Read every value below as a machine-learned estimate of what the stated method would give, not as a calculation or measurement. Some random noise has been added.

Using surrogate HSE06, we find that the E_bind (isolated defects minus complex) for neutral defects for the F(i)-As(Ge) associate in zincblende SiGe (modeled as an ordered alloy) is 1.5 eV.
Estimated segregation energy per dopant atom for Al occupying one Si site in the interfacial region of Ir2Si/Si(111) (remark: an idealized interface) (surrogate r2SCAN): -1.8 eV.
[surrogate HSE06] The binding energy for neutral defects (energy cost of separating the pair) for a defect pair of Re on a lattice site and an O interstitial in diamond cubic Si (Fd-3m) is 0.2 eV.
The segregation energy that surrogate r2SCAN assigns to Ni at an interstitial site at the interface that Si(111) forms with WP2 (relaxed from COD 1537273) (remark: an idealized interface) is about -1.8 eV.
Q: What is the surrogate HSE06 binding energy (positive if they attract) (between neutral defects) for substitutional Cu on the Zn site neighboring the O self-interstitial (Cu$_\text{Zn}$–O$_\text{i}$) in wurtzite zinc oxide? A: 0.12 eV.
Surrogate r2SCAN+rVV10 impurity-modified work of separation for MoSi2(001) coated with Ag(111), with an amount of H equivalent to 1/2 ML at the boundary (remark: this method has passed no lab check, and failed one on pairs that react): about 1.5 J/m2.
In the surrogate HSE06 description of a pair made of interstitial F and vanadium incorporated on the Al sublattice in theta-aluminium oxide, the binding energy for neutral pair from neutral constituents (positive if bound) is about 5.05 eV.
If you need the relaxed separation work for the Al3Sc(111)/C49-structured TiSi2(111) boundary decorated with N at 0.69 monolayer coverage (remark: not checked against measurements), surrogate r2SCAN gives 1.05 J/m2.
Evaluating the interfacial dopant segregation energy for an interface between ZrVSi and SiGe(110) containing a substitutional Se atom (remark: an idealized interface) with surrogate r2SCAN gives -3.34 eV.
Our surrogate r2SCAN estimate of the segregation energy for the Mn_i defect sitting between the V3Ge film and the SiGe(001) surface (remark: an idealized interface) is -3.05 eV.
For the Sn–Sn complex (Sn_Si–Sn_Si) in zincblende Si₀.₅Ge₀.₅ (F-43m, No. 216, an ordered alloy), the binding energy of the complex for neutral defects (> 0 is attractive) expected from surrogate HSE06 is 0.2 eV.
